Estimates, from a fitted model

# ML-estimated volume per atom [Å³]; ML-estimated point of fusion [K]; ML-estimated total thermal conductivity [W/(m K)]
P2$_1$/c KTaAsS$_6$ | 24.9 918 1.22
Sr$_3$AlP$_7$O$_{22}$ | 12.87 1330 1.83
ErBSe3 | 22.3 1304 1.71
Sr$_2$InNi$_6$W | 16.52 1340 8.8
Pmmn CoZn2O3 | 10.23 1714 5.00
I4/mcm Ba$_5$Zr$_3$ | 42.7 1003 2.06
Rb5SbO5 | 21.9 1039 1.01
Zr$_6$Mn$_6$Si$_8$Ir$_2$Pt$_9$ | 15.32 1762 3.99
K$_3$Fe$_3$Sn$_8$Se$_{12}$S$_2$ | 27.2 916 0.57
K$_2$CdI$_2$O$_7$ | 17.40 864 0.79
K$_2$BaW$_2$O$_8$ | 17.06 1329 1.49
Na4Ge2H | 22.4 716 1.61
K$_3$GeH$_5$O$_6$ | 12.38 793 1.37
P$\bar{1}$ TaIn$_3$Se$_7$ | 26.5 1180 0.79
CsSb$_2$Co$_2$ | 25.4 1217 8.3
RbAg$_8$Ga$_3$As$_6$ | 21.1 967 3.03
AlAs$_{0.3}$P$_{0.7}$S$_3$ | 22.6 950 2.09
BeH$_8$SeO$_8$ | 9.73 460 1.25
K0.06Rb1.94P3 | 31.7 893 1.11
K3LaCo4O12 | 13.24 1193 2.42
Rb5SnSb3 | 42.0 866 0.64
Ti$_6$Si$_5$B | 14.22 2312 24.3
K$_3$Rb$_3$Sc$_2$H$_{12}$ | 18.15 862 2.18
Dy$_5$Bi$_{24}$ | 31.3 808 11.3